Neural-network predictions for known or invented materials (not simulated directly):

Sr5ZrPb2O11 in Pm-3m was studied in ML-DD-RSH-CAM with spin-orbit coupling, where its estimated band gap equals 3.85 eV.
Within ML-r2SCAN with HSE06 band edges, S on O's site in ZrO2 in Pca21 (in the growth that favours it most) (remark: further charges may be stable) is found to have a formation energy with Fermi level in mid gap of 2.21 eV.
Within ML-r2SCAN+rVV10, amorphous Se52Zr44La4 oxide (remark: a learned potential made the glass) is found to have a Young's modulus of 61 GPa.
Within ML-r2SCAN+rVV10, SrCuScS3(10-1) surface in P21/m (from the bulk band edges) is found to have an ionization energy of 3.18 eV.
Within ML-r²SCAN, HfGeO4 in I41/amd is found to have an electronic permittivity of 3.93.
Within ML-r²SCAN, Fe and Ce on each other's sites in CeFe2Al8 in Pbam (charge: 0) is found to have an energy to exchange two nearby atoms of 3.68 eV.
Within ML-r2SCAN with HSE06 band edges, indium arsenide (001) contacted by tantalum hemicarbide (remark: this method failed a lab check) is found to have an electron barrier of -0.44 eV.
amorphous W35Al34Sr25Nb6 oxide was studied in ML-r2SCAN+rVV10 (remark: a learned potential made the glass), where its Young's modulus equals 53 GPa.
Within an ML model of a dielectric-dependent hybrid+SOC, the BiAl0.25Sc0.75O3/BiGaO3 heterojunction on Ba0.5Sr0.5TiO3(001) (remark: this method failed a lab check) is found to have a hole barrier from the first layer into the second of -0.07 eV.
Within ML-r2SCAN+rVV10, BaAg2SnS3 in R-3m is found to have a formation energy of -0.83 eV/atom.
Within ML-r²SCAN, a solid solution of zirconium in aluminum at a temperature of 650 K is found to have a free energy of segregation to grain boundaries of -0.43 eV.
Within ML-r2SCAN+rVV10 with HSE06 band edges, trititanium aluminide (0001) [P63/mmc]/indium monoselenide (0001) [P-6m2] (remark: this method failed a lab check) is found to have an electron barrier of 0.67 eV.
amorphous Ge31As6Se63 was studied in ML-HSE06 (remark: a learned potential made the glass), where its estimated gap without tail states equals 2.16 eV.
amorphous Hf62Y22Zr16 oxide was studied in ML-r2SCAN+rVV10 (remark: a learned potential made the glass), where its density equals 7.96 g/cm³.
Within ML-r2SCAN+rVV10 with HSE06 band edges, Zr5Te6(11-20) [P-3m1]/neodymium nitride (100) [Fm-3m] (remark: this method failed a lab check; 4f levels left out) is found to have an electron barrier of -0.54 eV.
titanium diantimonide (112) [I4/mcm]/zinc sulfide (0001)A [P63mc] was studied in ML-r2SCAN+rVV10 with HSE06 band edges (remark: this method failed a lab check), where its electron barrier equals 1.58 eV.
Within ML-r2SCAN+rVV10, ruthenium(10-10) [P63/mmc]/zinc germanium arsenide (110) [I-42d] (remark: this method failed a lab check) is found to have a work of separation of 3.15 J/m².
amorphous Zn49Te29Ag22 oxide was studied in ML-r2SCAN+rVV10 (remark: a learned potential made the glass), where its formation energy equals -1.28 eV/atom.
Interstitial Al in ScAlN2 in Pmc21 (in the growth environment that most promotes this defect) was studied in ML-r2SCAN with HSE06 band edges (remark: further charges may be stable), where its formation energy with Fermi level in mid gap equals 1.85 eV.
a-Si-Ti-O (cation ratio Si:Ti = 76:24) was studied in ML-r²SCAN (remark: a learned potential made the glass), where its estimated gap with tail states equals 3.68 eV.
P4/nmm LaOCl(001) on Cmcm HfGe2(010) was studied in ML-r2SCAN+rVV10 (remark: this method failed a lab check), where its work of separation equals 0.95 J/m².
P-3m1 Ag2F(01-11) on P-421m BaS3(100) was studied in ML-r2SCAN+rVV10 with HSE06 band edges (remark: this method failed a lab check), where its electron barrier equals 1.17 eV.
Within ML-PBEsol, Ca2Th2N3(0001) surface in R-3m is found to have a work function of 3.61 eV.
Rb2ScHfSe3N in Pmm2 was studied in ML-r2SCAN+rVV10, where its shear modulus equals 32.0 GPa.